| crystal | space group | method | result |
|---|---|---|---|
| trigonal ordered Mg0.5Cd0.5Ga2O4 | P-31m | ML-r2SCANh | electronic permittivity 3.54 |
| rhombohedral BiZr7W16O64 | R3 | ML-HSE06 hybrid DFT | electronic permittivity 3.31 |
| monoclinic neodymium aluminum oxide (NdAlO3) | Cc | ML-r2SCAN and r2SCAN+rVV10 | electronic permittivity 3.79 |
| tetragonal Ba4Zr3O10 | I4/mmm | ML-HSE06 hybrid DFT | electronic permittivity 4.06 |
| triclinic Ag5Mn2AlF12 | P-1 | ML-HSE06, on the structure from r2SCAN+U | electronic permittivity 2.73 |
| SrZn2In2MoO9 | P-1 | ML-r2SCAN+U and PBEsol+U | electronic permittivity 4.89 |
| tetragonal MnZn2S3 | P-4 | ML-r2SCAN meta-GGA | electronic permittivity 5.51 |
| orthorhombic MnZrO4 | Cmmm | ML-HSE06, on the structure from r2SCAN+U | electronic permittivity in HSE06 6.00 |
| monoclinic MgW2O7 | P2_1/m | ML-r2SCAN meta-GGA | electronic permittivity by r2SCAN 4.15 |
| monoclinic SnGaO3F | P2_1/c | ML-r2SCAN and r2SCAN+rVV10 | electronic permittivity 3.65 |
| tetragonal CsNaSe | P4/nmm | ML-HSE06 hybrid DFT | electronic permittivity 3.73 |
| triclinic HfCu2SnTeSe3S3 | P-1 | ML-HSE06 hybrid DFT | electronic permittivity 9.6 |
| orthorhombic SrCaZnSb2 | Cmc2_1 | ML-r2SCAN and r2SCAN+rVV10 | electronic permittivity 10.8 |
| orthorhombic FrMnAlF6 | Imma | ML-PBEsol+U | electronic permittivity 2.33 |
| BiAlGe6O16 | Pmmn | ML-HSE06 hybrid DFT | electronic permittivity 4.17 |
| orthorhombic Ba7Cd2Zn4Zr4O21 | Cmmm | ML-r2SCAN meta-GGA | electronic permittivity by r2SCAN 4.43 |